formula  symmetry  method  ionization potential (IP) [eV]
Cu3Zr2HfO9(001) surface  Pmm2  ML-r2SCAN+U+rVV10  6.67
ZnLu2O4(012) surface  Fddd  ML-r2SCAN+rVV10  5.62